Surrogate-model predictions

Formula, Symmetry, Case, Functional, Result
alpha-quartz SiO2, P3221, interstitial lithium beside fluorine substituting for oxygen, ML-HSE06, binding energy (positive if they attract) (F_O(+1) + Li_i(+1) → F_O–Li_i(+2)) -1.11 eV
θ-Al2O3, -, nearest-neighbor pair of Mg substituting for Al and Ge replacing an Al atom, estimated HSE06, binding energy of the pair in charge state -2 -0.32 eV
monoclinic HfO2, P21/c, "nearest-neighbor pair of an extra, interstitial K atom and a Sc_Hf substitution", ML-predicted HSE06, binding energy for E_F pinned at the conduction band's bottom 0.24 eV
bixbyite In2O3, Ia-3, Y occupying one In site and the Al-on-In substitution side by side, ML-predicted HSE06, binding energy (attraction positive) for Al_In(+1) + Y_In(0) → Al_In–Y_In(+1) 0.15 eV
cubic InP, F-43m, Hf on In's site next to P on In's site, estimated HSE06, reaction energy gain for Hf_In(+1) + P_In(0) → Hf_In–P_In(+1) 0.27 eV
monoclinic ZrO2, -, Mo_Zr-H_i pair, ML-predicted HSE06, complex binding energy for total charge +1 0.13 eV
hexagonal lanthanum sesquioxide, -, Cr interstitial defect complexed with a vanadium interstitial defect, ML-predicted HSE06 hybrid DFT, "binding energy Eb ((Crᵢ–vanadiumᵢ)[3+] from Crᵢ[1+] + vanadiumᵢ[2+], positive means attraction) 0.31 eV"
wurtzite GaN, -, nearest-neighbour configuration of an extra Ga atom between lattice sites and a single Be atom replacing Ga, ML-estimated HSE06, binding energy (positive if they attract) (Be_Ga(-1) + Ga_i(+1) → Be_Ga–Ga_i(0)) 2.3 eV